Surrogate-model predictions for possibly hypothetical materials (not first-principles results).

Calculations on Dy on 3C-SiC(110) with ML-r²SCAN yield an interface energy E_int of 0.79 J m-2.
Calculations on CoSi2 on BP(001) with ML-r²SCAN yield an interface energy E_int of 1.55 J m-2.
Calculations on PdGa on InP(110) with ML-r²SCAN yield an interface energy E_int of 0.86 J m-2.
With ML-r²SCAN, we obtain for VB on AlP(110) an interface energy E_int of 2.17 J m-2.